crystal & space group & functional & highest phonon frequency [cm-1] \\
\hline
NiMgO$_2$ & P2$_1$/m, monoclinic & ML-r2SCAN & 647 \\
Rb$_2$MgI$_4$ & P2$_1$/c, monoclinic & ML-r2SCAN+rVV10 & 289 \\
Si$_3$As$_{16}$Se$_{24}$S$_{30}$ & R3, rhombohedral & ML-r2SCAN+rVV10 & 498 \\
BaSe$_2$F$_{10}$ & C2/c, monoclinic & ML-r2SCAN+rVV10 & 657 \\
Cu1 Li4 O6 Te1 & C2 & ML-r2SCAN & 723 \\
Na4SiO4 & P42/n & ML-r2SCAN & 973 \\
GaCo$_3$CuNi$_2$O$_9$ & P1, triclinic & ML-r2SCAN+U & 676 \\
ArBi$_6$PbS$_{10}$ & Cm, monoclinic & ML-r2SCAN+rVV10 & 297 \\
Na4BaCaSi2O8 & Pbcm & ML-r2SCAN & 1006 \\
Ca$_5$GeTe$_4$ & P2$_1$/m, monoclinic & ML-r2SCAN & 230 \\
Zr$_6$C$_4$P & Cmcm, orthorhombic & ML-r2SCAN & 632 \\
potassium hexafluorotitanate (K$_2$TiF$_6$) & Fm$\bar{3}$m, cubic & ML-r2SCAN & 680 \\
Nb$_5$Ge$_3$Sn & P6$_3$/mcm, hexagonal & ML-r2SCAN & 300 \\
strontium hydride (SrH$_2$) & P$\bar{6}$2m, hexagonal & ML-r2SCAN+rVV10 & 1211 \\
K$_3$LiSi$_4$ & P6$_3$22, hexagonal & ML-r2SCAN & 504 \\
Sc$_3$PSr$_2$ & Cmmm, orthorhombic & ML-r2SCAN & 296 \\
RbLuS$_2$ & R$\bar{3}$m, rhombohedral & ML-r2SCAN+rVV10 & 304 \\
TiRu$_2$P$_3$ & P2$_1$/m, monoclinic & ML-r2SCAN & 446 \\
Ca$_7$Ni$_3$ & P6$_3$mc, hexagonal & ML-r2SCAN & 217 \\
Zn4InO(BiO3)3 & Cm & ML-r2SCAN & 666 \\
magnesium titanate (MgTiO$_3$) & R$\bar{3}$, rhombohedral & ML-r2SCAN & 782 \\
SrSnBiSbO$_8$ & P$\bar{1}$, triclinic & ML-r2SCAN & 696 \\
MgCoIO$_6$ & P321, trigonal & ML-r2SCAN & 775 \\
DyAgSb & F-43m & ML-r2SCAN & 150 \\
Ba$_2$Gd(CS$_3$)$_2$F$_3$ & Pbcn, orthorhombic & ML-r2SCAN & 1290 \\
Cs$_4$V$_3$MoO$_5$F$_{13}$ & Cm, monoclinic & ML-r2SCAN+U & 1058 \\
C$_4$H$_8$Br$_2$NpO$_3$ & C2/c, monoclinic & ML-r2SCAN+rVV10 & 3249 \\
C$_{14}$H$_{14}$Cu$_2$F$_2$Te$_4$ & P$\bar{1}$, triclinic & ML-r2SCAN+rVV10 & 3112 \\
Na$_2$Sn$_2$Se$_5$ & C2/c, monoclinic & ML-r2SCAN+rVV10 & 252 \\
ScIn$_4$ & I4/mmm, tetragonal & ML-r2SCAN & 197 \\
MgGaSb & Pnma, orthorhombic & ML-r2SCAN+rVV10 & 256 \\
Er36TiSb14P & Cmmm & ML-r2SCAN & 218 \\